Surrogate-model predictions

4H-SiC (P63mc), As on C's site next to Be on C's site by estimated HSE06 hybrid DFT (remark: shallow levels aren't counted) → (0/-) defect level below the bottom of the conduction band 1.86 eV
beta-Ga2O3 (C2/m), Ca on Ga's site next to Y on Ga's site by ML-estimated HSE06 hybrid DFT (remark: shallow levels aren't counted) → (+/0) defect level below the bottom of the conduction band 3.63 eV
elemental silicon (Si), fluorine interstitial neighboring a silicon self-interstitial by ML-HSE06 hybrid DFT (remark: shallow levels aren't counted) → (+/-) defect level below the bottom of the conduction band 0.18 eV
anatase titanium(IV) oxide (I4_1/amd, tetragonal), substitutional nitrogen impurity at the oxygen site neighboring a substitutional tin impurity at the titanium site by ML-predicted HSE06 hybrid DFT (remark: shallow levels aren't counted) → (7+/5+) defect level below the bottom of the conduction band 2.36 eV